Learned estimates of DFT results (not calculations).

| compound | space group | functional | magnetisation [T] |
|---|---|---|---|
| Bi₂O₆Pu | Pnnm | ML-r²SCAN+U | 0.145 |